# Predictions of a model fitted to DFT for materials that may not exist (not simulated directly)

Within ML-r²SCAN, Ni4Sn3Te4Rh4Au in P1 is found to have a Drude plasma energy ħΩ_p of 2.7 eV. Within ML-r²SCAN, Ca3Se in Cmcm is found to have a Drude plasma energy ħΩ_p of 2.5 eV. Within ML-r²SCAN, YScAl₂Ga₂ in P4mm is found to have a Drude plasma energy ħΩ_p of 4.1 eV. AgIn5Se8 in F-43m was studied in ML-r2SCAN+rVV10, where its Drude plasma energy ħΩ_p equals 0.6 eV. Y3Zr3CuSb6Rh9 in P3m1 was studied in ML-r²SCAN, where its Drude plasma energy ħΩ_p equals 2.3 eV. Y₃Rh₂In in P4/mmm was studied in ML-r²SCAN, where its Drude plasma energy ħΩ_p equals 4.3 eV. MgSeSn₃ in I4mm was studied in ML-r²SCAN, where its Drude plasma energy ħΩ_p equals 4.9 eV. NiSi₄ in Imma was studied in ML-r2SCAN, from the Fermi surface, where its average plasma frequency ωp equals 4.4 eV. Al₃Cu₆B₄Rh₂W₄ in Immm was studied in ML-r²SCAN, where its Drude plasma energy ħΩ_p equals 3.3 eV. Ti₆BeZnPN₃ in P6̄m2 was studied in ML-r²SCAN, where its Drude plasma energy ħΩ_p equals 2.9 eV. Ba₃Mg₃In₈ in Immm was studied in ML-r²SCAN, where its Drude plasma energy ħΩ_p equals 3.0 eV. Ca2La8Y7Au14 in Amm2 was studied in ML-r²SCAN, where its Drude plasma energy ħΩ_p equals 2.6 eV. Within ML-r²SCAN, NiPdCuSb in F4̄3m is found to have a Drude plasma energy ħΩ_p of 6.5 eV. MnRuNiAl in F4̄3m was studied in ML-r²SCAN, where its Drude plasma energy ħΩ_p equals 3.3 eV. Ag2Au2Sn in P-6 was studied in ML-r²SCAN, where its Drude plasma energy ħΩ_p equals 6.3 eV. MgZn₄Ga in F4̄3m was studied in ML-r²SCAN, where its Drude plasma energy ħΩ_p equals 8.5 eV.